Estimates, from a fitted model

# ML-estimated bulk modulus B [GPa]; ML-estimated melting temperature [K]
Cu2Cr3P (space group P4132): 147, 1381
YTi2Fe10: 138, 1567
Cs6Cr3VHoO16: 32.8, 1153
K2RuF6 (space group P-3m1): 28.9, 883
HoZrFeO5: 158, 2042
CeAu3B: 112, 1425
SmGa2Bi2: 57, 1009
Sm3Ge13Rh4: 111, 1295